Machine-learning estimates, not calculations

formula & symmetry & system & theory & result \\
\hline
aluminium nitride (AlN) & - & pair made of a Si dopant on a N site and a Zr dopant on an Al site & ML-DFT-HSE06 & binding energy (positive if they attract) (between neutral defects) 3.07 eV \\
wurtzite ZnO & P63mc & Nb on Zn's site next to interstitial vanadium (V, which isn't a vacancy) & surrogate DFT-HSE06 & binding energy (positive if they attract) (Nb_Zn(+1) + vanadium_i(+1) → Nb_Zn–vanadium_i(+2)) -0.12 eV \\
rhombohedral LaAlO3 & R-3c & Na on Al's site next to interstitial O & ML-predicted DFT-HSE06 & binding energy (positive if they attract) (Na_Al(+1) + O_i(+1) → Na_Al–O_i(+2)) 1.28 eV \\
low quartz (silicon(IV) oxide) & - & pair made of a P dopant on an O site and a Sn dopant on a Si site & ML-DFT-HSE06 & binding energy (positive if they attract) (Fermi level at mid-gap) 1.07 eV \\
o-hafnium(IV) oxide & Pca2$_{1}$ & pair made of a C dopant on an O site and a P dopant on a Hf site & ML-DFT-HSE06 & binding energy (positive if they attract) (C_O(-2) + P_Hf(-3) → C_O–P_Hf(-5)) -0.02 eV \\
4H-SiC & P63mc & Au on Si's site next to Pd on C's site & estimated DFT-HSE06 & binding energy (positive if they attract) (Au_Si(0) + Pd_C(+1) → Au_Si–Pd_C(+1)) 2.9 eV \\
β-trisilicon tetranitride & P6$_{3}$/m & pair made of an As dopant on a N site and a P dopant on a Si site & estimated DFT-HSE06 & binding energy (positive if they attract) (between neutral defects) 1.42 eV \\
gallium mononitride (GaN) & - & pair made of interstitial Cr and interstitial Li & ML-predicted DFT-HSE06 & binding energy (positive if they attract) (Cr_i(+2) + Li_i(+1) → Cr_i–Li_i(+3)) -0.64 eV \\